These calculated values have been blurred a little, so none is exact.

Here the valence offset (film less substrate) for the tungsten diselenide (0001)/potassium lanthanum sulfide (0001) heterojunction is given by approximate r²SCAN+rVV10 with HSE06 band edges as about -0.6 eV.
Using approximate r²SCAN (VASP, relaxed, force limit: 0.01, spin orbit: False), we find that the shift of the electron barrier for the Sn-for-Si substitution at plane 3, site 1 (4-fold coordinated by Si) in a-Mo0.33Si0.67-on-Si contact sample 3 is about -0.18 eV.
Method: approximate DFT-r2SCAN; property: unrelaxed work of separation; structure: Cd3W on amorphous SiO2 (remark: a learned potential made the glass); value: 0.5 J/m².
The approximate DFT-HSE06 data give the migration barrier (in all three dimensions) for N migration by the interstitial mechanism in ZnO (P63mc, wurtzite, charge +1, unpaired electrons: 2) as about 3.29 eV.
The predicted binding energy (positive if they attract) (B_Si(-1) + Zn_Si(0) → B_Si–Zn_Si(-1)) for B on Si's site next to Zn on Si's site in diamond cubic Si (Fd-3m), using approximate DFT-HSE06, is 0.10 eV.
We report the approximate DFT-r2SCAN segregation energy (from the interior of GaSb) for the N-on-Sb substitutional defect at the interface of InAs on (001)-oriented GaSb (at a coverage of 0.66 × 10¹⁴ atoms cm⁻²) as about -0.4 eV.
Checked the approximate DFT-r2SCAN solute-vacancy binding energy (positive if they attract) for titanium-vacancy-assisted migration of titanium-site gold in titanium (P63/mmc, no. 194, hcp) and got about 0.1 eV.
The approximate PBE0 data give the transition level above valence band (-1/-2) for a tungsten atom occupying a hafnium lattice site adjacent to a lanthanum atom occupying a hafnium lattice site in HZO (Pc, no. 7, ordered arrangement of the alloy atoms) as 5.42 eV.
For the transition level above valence band (-1/-2) for a tantalum atom occupying a hafnium lattice site adjacent to a silicon atom occupying a hafnium lattice site in o-hafnium oxide (Pca21, no. 29), the approximate DFT-r2SCAN value is 4.90 eV.
In this work, the transition level below conduction band (-2/-4) for C on Si's site next to interstitial O in β-Si3N4 (P63/m) (remark: C_Si–O_i(-4) can rearrange into a lower defect; some electrons of C_Si–O_i(-4) may be the host's own; C_Si–O_i(-4) may not be converged; C_Si–O_i can rearrange into a lower defect) at the approximate DFT-HSE06 level is 0.6 eV.
Entry for crystalline TiN on amorphous HfO2 (remark: a learned potential made the glass): approximate DFT-r2SCAN unrelaxed work of separation = about 1.85 J/m².
Note on gold-vacancy-assisted migration of gold-site gallium in gold: migration barrier (in all three dimensions) with approximate DFT-r2SCAN is about 0.2 eV.
Evaluating the segregation energy from the bulk for Se for Si in plane 5 (site 1, with 1 Ge and 3 Si as neighbours) at a contact of amorphous Ti0.33(Si,Ge)0.67 on Si0.5Ge0.5, sample 4 with approximate r²SCAN (VASP, unrelaxed, k points: 4) gives -0.3 eV.
If approximate DFT-HSE06 is used for substitutional B on Ge or Si sites at the Ge/Si(001) interface (at a coverage of 1.69 × 10¹⁴ atoms cm⁻²), the resulting segregation energy (from the interior of Si) is -0.3 eV.
